Within ML-r2SCAN+rVV10, Ti3P3H29C20O13 in C2/m is found to have a highest phonon frequency of 3361 cm-1.
In2MgTe4 in I-42m was studied in ML-r2SCAN+rVV10, where its highest phonon frequency equals 274 cm-1.
GeN2Sr in P2_1/c was studied in ML-r²SCAN, where its highest phonon frequency equals 846 cm-1.
Within ML-r²SCAN, double perovskite GdNbO6Sr2 is found to have a highest phonon frequency of 769 cm-1.
Within ML-r2SCAN+rVV10, H2O4Se in P2_12_12_1 is found to have a highest phonon frequency of 3144 cm-1.
Within ML-r²SCAN, Hf2K2O7Si4Te6 in P-1 is found to have a highest phonon frequency of 1078 cm-1.
Within ML-r²SCAN, Cr2HoLiO8 in P2/c is found to have a highest phonon frequency of 1047 cm-1.
Within ML-r2SCAN+U, YVMoO6 in P42nm is found to have a highest phonon frequency of 802 cm-1.
BaSbF7 in P-1 was studied in ML-r2SCAN+rVV10, where its highest phonon frequency equals 695 cm-1.
Within ML-r2SCAN+U, As2Ni2O8Sr in P-1 is found to have a highest phonon frequency of 919 cm-1.
Within ML-r2SCAN+rVV10, ClGeNbO2S in Pm is found to have a highest phonon frequency of 806 cm-1.
Within ML-r²SCAN, Rb3V5O14 in P31m is found to have a highest phonon frequency of 1060 cm-1.
Within ML-r2SCAN+U, Co2K2O15Si4Zn4 in Imm2 is found to have a highest phonon frequency of 1093 cm-1.
Within ML-r2SCAN+rVV10, CdN2F3 in P21/m is found to have a highest phonon frequency of 2692 cm-1.
Within ML-r²SCAN, N2Sr3 in Ia-3 is found to have a highest phonon frequency of 437 cm-1.
Ag3Nb7PbZr11 in Pm-3n was studied in ML-r²SCAN, where its highest phonon frequency equals 212 cm-1.
Within ML-r²SCAN, Ba3O9Tm4 in R32 is found to have a highest phonon frequency of 695 cm-1.
Within ML-r²SCAN, Ca4GaTaO8 in Cmmm is found to have a highest phonon frequency of 849 cm-1.
AsLaNiO5 in P3m1 was studied in ML-r2SCAN+U, where its highest phonon frequency equals 894 cm-1.
Within ML-r2SCAN+rVV10, CuGaInSe in Cc is found to have a highest phonon frequency of 245 cm-1.
O4PY in C2/c was studied in ML-r²SCAN, where its highest phonon frequency equals 1166 cm-1.
ScAu2S in Fm-3m was studied in ML-r²SCAN, where its highest phonon frequency equals 291 cm-1.
Within ML-r²SCAN, Ba5Pt2S9 in Cm is found to have a highest phonon frequency of 369 cm-1.
Within ML-r2SCAN+rVV10, KLaO4Si in P2_1 is found to have a highest phonon frequency of 1032 cm-1.